Machine-learning estimates, not calculations

ML-predicted HSE06 run on monoclinic HfO2, N on O's site next to interstitial N finished: binding energy at E_F = the conduction band's bottom = -0.56 eV
estimated HSE06 run on 4H-SiC, As on Si's site next to F on Si's site finished: association energy for As_Si(+1) + F_Si(+2) → As_Si–F_Si(+3) = -0.45 eV